Properties predicted by machine learning

compound  space group  method  reflectance (650 nm) [%]
LaY2In6Fe3Ir3  Fmmm  ML-DFT (r2SCAN)  54.4
CrAu₆In  P4/mmm  ML-DFT (r2SCAN)  70.6
Rh₄Zn₃As  P4/mmm  ML-DFT (r2SCAN)  52.3
Mg₅Mn₂Ag  I4/mcm  ML-DFT (r2SCAN)  73.3
Ca₃Ni₂Ag₂Pd₂Au₂  R3̄m  ML-DFT (r2SCAN)  59.1
ZrNi₃Ga₂  P6₃/mmc  ML-DFT (r2SCAN)  50.1
Mo₆Co₅Si₂  C2/m  ML-DFT (r2SCAN)  62.1
CrRu₂Ir  Cmcm  ML-DFT (r2SCAN)  64.5
TiNiPb2  Pmma  ML-DFT (r2SCAN)  57.3
In₅Bi₂Ru₂RhAu₂  Pnma  ML-r2SCAN+rVV10  54.7
CaRuN₃  P2/m  ML-DFT (r2SCAN)  55.3
Mg₂IrB₂  C2/m  ML-DFT (r2SCAN)  44.1
Er₂Pt₉Ga₃  I4/mmm  ML-DFT (r2SCAN)  54.8
Sr₂Ca₆Mg₅In₄Ag₄  P4/mmm  ML-DFT (r2SCAN)  67.4
Au₃Tl  Fm3̄m  ML-DFT (r2SCAN)  69.9
La₃Ni₄Zn₂  C2/m  ML-DFT (r2SCAN)  57.3